# A fitted model's guesses for real and hypothetical materials (not simulated directly)

When a vacant O site (Va$_\text{O}$) in HfGaSbO$_6$ [P4$_2$nm, no. 102] is calculated with ML-HSE06 (remark: further charges may be stable), the trap level E$_t$ − E$_v$ (+/0) is 2.36 eV. When O vacancy in La2ReO5 [I4/m] is calculated with ML-r2SCAN with HSE06 band edges (remark: further charges may be stable), the trap level E$_t$ − E$_v$ (+/0) is 1.71 eV.